Task: estimate the ML-r²SCAN result for Ga$_2$CoMnTh (space group I$\bar{4}$m2).
Answer: lead of parallel spins over the best other order -43 meV per magnetic atom